Task: estimate the ML-r2SCAN+rVV10 with HSE06 band edges result for a Mo (100) contact to Sr2PdO3 (001) (remark: this method failed a lab check).
Answer: electron injection barrier 0.52 eV

Q: What does ML-HSE06 give for LiCaTi3P3SO16 [Cc]?
A: The predicted band-gap energy is 3.24 eV.

Q: What does ML-HSE06 give for the (110) surface of NiMoO4 [P2/c] (from the bulk band edges)?
A: The ionization energy is 8.92 eV.

Task: estimate the ML-r²SCAN result for Nb3Au2 [I4/mmm].
Answer: direction-averaged coefficient of linear thermal expansion (CLTE) at 300 K 8.8 ×10⁻⁶ K⁻¹